Formula & Method & d$_{min}$ (film–substrate) [Å] \\
\hline
Fd-3m ZrMo2(111) on R-3c Fe2O3(01-12) & ML-r²SCAN+rVV10 & 2.1 \\